Compound	Symmetry	Case	Method	Remark	Result
BiGa5P4	Pca21	interstitial H (H_i)	an ML model of the study of a defect (r2SCAN+rVV10, against HSE06's band edges)	further charges may be stable	defect's formation energy in mid-gap, under the growth that favours it 1.57 eV
Cd2InNaSe4	I-42m	Cr at the In position (CrIn), in the growth that favours it most	ML-r2SCAN+rVV10 with HSE06 band edges	further charges may be stable	formation energy with Fermi level in mid gap 1.26 eV
Mo2O9Zn3	P21/m	H at the O position (HO), in the growth that favours it most	ML-r2SCAN with HSE06 band edges	further charges may be stable	formation energy with Fermi level in mid gap 1.09 eV
CuInS4Si	I-4	Zn at the Si position (ZnSi), in the growth that favours it most	ML-r2SCAN with HSE06 band edges	further charges may be stable	formation energy with Fermi level in mid gap 1.30 eV
Mg2Mo3Se8	P63mc	Se self-interstitial (Se_i), in the growth that favours it most	ML-r2SCAN with HSE06 band edges	further charges may be stable	formation energy with Fermi level in mid gap 2.50 eV
Ca2N3P	Cmc21	O at the N position (ON), in the growth that favours it most	ML-r2SCAN with HSE06 band edges	further charges may be stable	formation energy with Fermi level in mid gap 0.92 eV
HfO2	Pca21	Mn on Hf's site, in the growth that favours it most	ML-r2SCAN with HSE06 band edges	further charges may be stable	formation energy with Fermi level in mid gap 0.57 eV
SiC (silicon carbide)	P63mc	Ta at the Si position (TaSi)	an ML model of the study of a defect (r2SCAN, against HSE06's band edges, with one trapped carrier's self-interaction removed)	further charges may be stable	defect's formation energy in mid-gap, under the growth that favours it 3.08 eV
O9Sb2Sr4	P63/m	Pd at the Sr position (PdSr), in the growth that favours it most	ML-r2SCAN with HSE06 band edges	further charges may be stable	formation energy with Fermi level in mid gap 1.49 eV
Cu3TaS4 (copper tantalum sulfide)	P-43m, cubic	Tm substitutional on Cu	an ML model of the study of a defect (r2SCAN, against HSE06's band edges)	further charges may be stable	defect's formation energy in mid-gap, under the growth that favours it 3.62 eV
BaSO4	I41/a	interstitial Ba, in the growth that favours it most	ML-r2SCAN with HSE06 band edges	further charges may be stable	formation energy with Fermi level in mid gap 5.49 eV
NaSrBiSe3	C2/m	Bi on Na's site, in the growth that favours it most	ML-r2SCAN+rVV10 with HSE06 band edges	further charges may be stable	formation energy with Fermi level in mid gap -0.24 eV
Ca2Se3Sr	P-3m1	La at the Sr position (LaSr), in the growth that favours it most	ML-r2SCAN+rVV10 with HSE06 band edges	further charges may be stable	formation energy with Fermi level in mid gap -0.92 eV
Bi2Ge2Te5	P-3m1	Te vacancy (VTe), in the growth that favours it most	ML-r2SCAN+rVV10 with HSE06 band edges	further charges may be stable	formation energy with Fermi level in mid gap 1.27 eV
PSiS	P21/c	S vacancy, in the growth that favours it most	ML-r2SCAN with HSE06 band edges	further charges may be stable	formation energy with Fermi level in mid gap 1.45 eV
AlPaO4	I41/amd	Mn on O's site	an ML model of the study of a defect (r2SCAN, against HSE06's band edges)	further charges may be stable	defect's formation energy in mid-gap, under the growth that favours it 2.09 eV
As2O9Zn4	P21/c	Zn vacancy (VZn), in the growth that favours it most	ML-r2SCAN with HSE06 band edges	further charges may be stable	formation energy with Fermi level in mid gap 2.94 eV
AlCdS7Y3	P63	antisite Cd on the Al sublattice (CdAl), in the growth that favours it most	ML-r2SCAN with HSE06 band edges	further charges may be stable	formation energy with Fermi level in mid gap 0.64 eV
C8H2I3NO4Pb	P31	As at the I position (AsI), in the growth that favours it most	ML-r2SCAN with HSE06 band edges	further charges may be stable	formation energy with Fermi level in mid gap 1.84 eV
LaAlO3 (LAO)	R3c	interstitial H (H_i)	an ML model of the study of a defect (r2SCAN, against HSE06's band edges, with one trapped carrier's self-interaction removed)	further charges may be stable	defect's formation energy in mid-gap, under the growth that favours it 1.73 eV
Cu2FeGaS4	P21	interstitial Fe, in the growth that favours it most	ML-r2SCAN with HSE06 band edges	further charges may be stable	formation energy with Fermi level in mid gap 1.91 eV
Ca2O4Zr	Pbam	Cl at the O position (ClO), in the growth that favours it most	ML-r2SCAN with HSE06 band edges	further charges may be stable	formation energy with Fermi level in mid gap 0.26 eV
Bi5I8La3O8	Cmm2	Pb at the Bi position (PbBi)	an ML model of the study of a defect (r2SCAN+rVV10, against HSE06's band edges, with one trapped carrier's self-interaction removed)	further charges may be stable	defect's formation energy in mid-gap, under the growth that favours it 0.25 eV
BeTe4Zn3	P-43m	Sb at the Te position (SbTe)	an ML model of the study of a defect (r2SCAN+rVV10, against HSE06's band edges, with one trapped carrier's self-interaction removed)	further charges may be stable	defect's formation energy in mid-gap, under the growth that favours it 0.16 eV
Ca3PbS4	C2/m	P at the S position (PS)	an ML model of the study of a defect (r2SCAN, against HSE06's band edges, with one trapped carrier's self-interaction removed)	further charges may be stable	defect's formation energy in mid-gap, under the growth that favours it 0.78 eV
ordered W0.5Mo0.5O3	Amm2	interstitial H (H_i), in the growth that favours it most	ML-r2SCAN with HSE06 band edges	further charges may be stable	formation energy with Fermi level in mid gap -0.73 eV
CaHg3Te4	I-42m	Hg vacancy (VHg), in the growth that favours it most	ML-r2SCAN+rVV10 with HSE06 band edges	further charges may be stable	formation energy with Fermi level in mid gap 1.18 eV
Bi2O21S6	P-1	Sn at the Bi position (SnBi), in the growth that favours it most	ML-r2SCAN+rVV10 with HSE06 band edges	further charges may be stable	formation energy with Fermi level in mid gap 0.87 eV
BiVO4	Ibca	F on O's site, in the growth that favours it most	ML-r2SCAN+rVV10 with HSE06 band edges	further charges may be stable	formation energy with Fermi level in mid gap -0.23 eV
AgZnInTe3	Cm	Sr on Ag's site, in the growth that favours it most	ML-r2SCAN+rVV10 with HSE06 band edges	further charges may be stable	formation energy with Fermi level in mid gap 1.77 eV
Ga2GeSe	I-42d	interstitial H (H_i)	an ML model of the study of a defect (r2SCAN, against HSE06's band edges)	further charges may be stable	defect's formation energy in mid-gap, under the growth that favours it 1.56 eV
Pt2SeS3	P3m1	Cr on Pt's site, in the growth that favours it most	ML-r2SCAN+rVV10 with HSE06 band edges	further charges may be stable	formation energy with Fermi level in mid gap 0.45 eV